Surrogate-model predictions

Formula; Symmetry; Case; Method; Result
SiC; P63mc; +3 state of substitutional Fe on the C sublattice diffusing with a C vacancy, 4H; estimated HSE06; migration barrier 5.43 eV
monoclinic HfO2; -; W on Hf's site next to interstitial Li; ML-estimated HSE06; complex binding energy with E_F at mid-gap -0.05 eV